Rough figures, taken from calculations and perturbed at random

monoclinic HfO2, La atom occupying a Hf site next to N at an O site / approximate HSE06 (remark: La_Hf–N_O(0) has rearranged away from the named sites; the host may rearrange around La_Hf–N_O(0)) / binding energy (positive if they attract) (La_Hf(-1) + N_O(+1) → La_Hf–N_O(0)) 0.64 eV
wurtzite AlN in P63mc, nearest-neighbour pair of a vacancy left by a missing Al atom and substitutional Be on the Al site / approximate HSE06 (remark: Be_Al–v_Al(-4) may not be converged; Be_Al–v_Al can rearrange into a lower defect) / (-3/-4) level measured from the valence band maximum 3.6 eV